Compound & Functional & Remark & Modulus of elasticity [GPa] \\
\hline
melt-quenched amorphous Pd$_{0.5}$N$_{0.5}$ & ML-r2SCAN & a learned potential made the glass; the modulus is about 15% above a fully relaxed glass's & 67 \\
melt-quenched amorphous Co$_{53}$H$_{47}$ (ρ = 2.653 g/cm³) & ML-r2SCAN+rVV10 & a learned potential made the glass & 279 \\
amorphous Fe74Mg18Ca8 oxide & ML-r2SCAN+rVV10 & a learned potential made the glass & 102 \\
melt-quenched amorphous Sb$_{34}$Se$_{31}$Al$_{30}$In$_5$ & ML-r2SCAN+rVV10 & a learned potential made the glass & 43.0 \\
melt-quenched amorphous B$_{69}$H$_{14}$Co$_{11}$N$_6$ (ρ = 3.173 g/cm³) & ML-r2SCAN+rVV10 & a learned potential made the glass & 552 \\
amorphous Hf83H17 at 1.743 g/cm³ & ML-r2SCAN+rVV10 & a learned potential made the glass & 85 \\
melt-quenched amorphous Ge$_{72}$N$_{28}$ (ρ = 2.911 g/cm³) & ML-r2SCAN+rVV10 & a learned potential made the glass & 158 \\
melt-quenched amorphous Hf$_{0.61}$Al$_{0.39}$O$_{1.14}$N$_{0.44}$ & ML-r2SCAN+rVV10 & a learned potential made the glass & 165 \\
amorphous In50Zn39Ga11 oxide & ML-r2SCAN+rVV10 & a learned potential made the glass & 103 \\
amorphous Hf66Si28Mg6 oxide & ML-r2SCAN+rVV10 & a learned potential made the glass & 120 \\
amorphous Si68Li26Al6 oxide & ML-r2SCAN+rVV10 & a learned potential made the glass & 68 \\
a-Fe$_{51}$Co$_{36}$B$_{13}$ & ML-r2SCAN & a learned potential made the glass; the modulus is about 15% above a fully relaxed glass's & 166 \\
melt-quenched amorphous Nb$_2$O$_5$-Ga$_2$O$_3$-ZnO (30.5 mol% ZnO and 18.6 mol% Ga$_2$O$_3$, balance Nb$_2$O$_5$) & ML-r2SCAN+rVV10 & a learned potential made the glass & 76 \\
melt-quenched amorphous SiO$_2$-B$_2$O$_3$-Al$_2$O$_3$-P$_2$O$_5$ (23.2 mol% B$_2$O$_3$, 14.5 mol% Al$_2$O$_3$ and 7.2 mol% P$_2$O$_5$, balance SiO$_2$) & ML-r2SCAN+rVV10 & a learned potential made the glass & 54 \\
amorphous Si12S5Te83 & ML-r2SCAN+rVV10 & a learned potential made the glass & 17.8 \\
melt-quenched amorphous Ge$_{41}$P$_{27}$Te$_{20}$Se$_{12}$ & ML-r2SCAN+rVV10 & a learned potential made the glass & 36.7 \\
melt-quenched amorphous Al$_2$O$_3$-ZrO$_2$-PbO (37.9 mol% Al$_2$O$_3$ and 11 mol% PbO, balance ZrO$_2$) & ML-r2SCAN+rVV10 & a learned potential made the glass & 127 \\
melt-quenched amorphous Zr$_{0.71}$Si$_{0.17}$Hf$_{0.12}$O$_2$ & ML-r2SCAN+rVV10 & a learned potential made the glass & 127 \\
melt-quenched amorphous Se$_{60}$Ga$_{28}$Ge$_8$In$_4$ & ML-r2SCAN+rVV10 & a learned potential made the glass & 32.9 \\
melt-quenched amorphous H$_{52}$Mo$_{48}$ (ρ = 2.086 g/cm³) & ML-r2SCAN+rVV10 & a learned potential made the glass & 183 \\
melt-quenched amorphous ZnO-Ga$_2$O$_3$-GeO$_2$ (26.5 mol% GeO$_2$ and 20.5 mol% Ga$_2$O$_3$, balance ZnO) & ML-r2SCAN+rVV10 & a learned potential made the glass & 89 \\
amorphous Si50Fe23B20Bi7 oxide & ML-r2SCAN+rVV10 & a learned potential made the glass & 51.3 \\
amorphous S60Na40 oxide & ML-r2SCAN+rVV10 & a learned potential made the glass & 35.1 \\
a-Al$_{51}$Hf$_{29}$As$_{20}$ & ML-r2SCAN+rVV10 & a learned potential made the glass & 113 \\
melt-quenched amorphous C$_{37}$B$_{31}$N$_{27}$Y$_5$ (ρ = 2.987 g/cm³) & ML-r2SCAN+rVV10 & a learned potential made the glass & 446 \\
melt-quenched amorphous Si$_{0.31}$C$_{0.42}$N$_{0.08}$H$_{0.19}$ (ρ = 2.461 g/cm³) & ML-r2SCAN+rVV10 & a learned potential made the glass & 203 \\
melt-quenched amorphous In$_2$O$_3$-Bi$_2$O$_3$-GeO$_2$-SnO$_2$ (15.9 mol% Bi$_2$O$_3$, 12.4 mol% GeO$_2$ and 10.6 mol% SnO$_2$, balance In$_2$O$_3$) & ML-r2SCAN+rVV10 & a learned potential made the glass & 88 \\
melt-quenched amorphous HfO$_2$-Al$_2$O$_3$-ZrO$_2$ (27.9 mol% ZrO$_2$ and 16.3 mol% Al$_2$O$_3$, balance HfO$_2$) & ML-r2SCAN+rVV10 & a learned potential made the glass & 149 \\
amorphous C57Si37H6 at 2.008 g/cm³ & ML-r2SCAN+rVV10 & a learned potential made the glass & 140 \\
melt-quenched amorphous Te$_{61}$Ge$_{28}$Se$_6$Sb$_5$ & ML-r2SCAN+rVV10 & a learned potential made the glass & 21.2 \\
amorphous As82Al18 oxide & ML-r2SCAN+rVV10 & a learned potential made the glass & 48.6 \\
amorphous Se77Ge23 oxide & ML-r2SCAN+rVV10 & a learned potential made the glass & 39.2 \\